A fitted model's guesses for real and hypothetical materials

Within ML-r2SCAN with HSE06 band edges, the Cl$_{O}$ defect in wolframite-type InNbO$_4$ (remark: further charges may be stable) is found to have a donor level (0/+) above E$_v$ of 3.95 eV.

Within ML-r2SCAN+U, a (10-11)-oriented surface of RaZnO$_2$ [P3$_1$21, no. 152] is found to have an E$_{vac}$ − E$_{VBM}$ of 3.63 eV.

amorphous Ge55Sb9Se36 was studied in ML-r2SCAN+D3 (remark: a learned potential made the glass), where its estimated energy gap excluding band tails equals 1.22 eV.

Within ML-r2SCAN+rVV10 with HSE06 band edges, a tin(100) contact to bismuth oxybromide monolayer (remark: this method failed a lab check) is found to have a Schottky barrier to the conduction band of -0.33 eV.

Cs$_2$TaSI$_5$ [I4mm, no. 107] was studied in ML-r2SCAN+rVV10, where its modulus of rigidity equals 7.4 GPa.

amorphous Al81Si15Y4 oxide was studied in an ML model of a learned potential, where its dens. equals 2.94 g/cm3.

Within ML-DFT-r2SCAN, KClO$_3$ [R3m, no. 160] is found to have a low-frequency dielectric constant of 5.40.

A (1 0 1)-oriented surface of Ga$_2$SiS$_5$ [I-42d, no. 122] was studied in ML-RPBE, where its E$_{ads}$(H) from RPBE equals 0.64 eV.

RbScSe$_2$O$_8$ [P2/c, no. 13] was studied in ML-r2SCAN+rVV10, where its modulus of rigidity equals 21.2 GPa.

Within ML-r2SCAN+U, a (1 0 0)-oriented surface of C$_9$H$_9$ClO$_3$ [P2$_1$, no. 4] is found to have an E$_{surf}$ of 0.05 J/m^2.

Within ML-DFT-r2SCAN, amorphous In22Ge10Se68 (remark: a learned potential made the glass) is found to have a static relative permittivity ε$_r$ of 14.4.

Within ML-DFT-r2SCAN, a (10-12)-oriented surface of NaLiReCl$_6$ [P-31c, no. 163] is found to have an E$_{vac}$ − E$_{VBM}$ of 6.61 eV.

an amorphous SiO$_2$/HfO$_2$ stack with an oxide layer whose cations are 75% germanium and 25% calcium was studied in ML-DFT-r2SCAN (remark: a learned potential made the glass; this method failed a lab check; the HfO2 is largely crystalline), where its ΔVt equals -0.295 V.

Within ML-DFT-r2SCAN, Hf$_2$Nb$_4$Rh$_5$Se$_3$ [P4/mmm, no. 123] is found to have a modulus of rigidity of 37.1 GPa.

A (1 1 0)-oriented surface of Ta$_3$SbP$_4$O$_{20}$ [I-42m, no. 121] was studied in ML-DFT-r2SCAN, where its E$_{vac}$ − E$_{VBM}$ equals 8.46 eV.

Within ML-DFT-r2SCAN, La$_9$ZnSn$_2$ [P4/mmm, no. 123] is found to have a plasma energy of 3.25 eV.